Machine-learning estimates, not calculations

c-boron nitride, lanthanum–hydrogen complex (La_B–H_i) | ML-HSE06 | binding energy E_b (E_F at midgap, > 0 is attractive) 1.54 eV
4H-SiC (P63mc), N on C's site next to Te on Si's site | ML-HSE06 (remark: shallow levels aren't counted) | (1-/0) defect level above the top of the valence band 3 eV